Machine-learning estimates, not calculations

Calculations on an Y2BiO2(001) (I4/mmm)/La2Si2O7(011) (P2_1/c) stack with ML-predicted r2SCAN+rVV10 (remark: this method failed a lab check: work of separation) yield a work of separation of 1.4 J/m².

With ML-predicted r2SCAN+rVV10, we obtain for a HfSiS(001) (P4/nmm)/NbSi2(10-11) (P6_222) stack a work of separation of 1.1 J/m².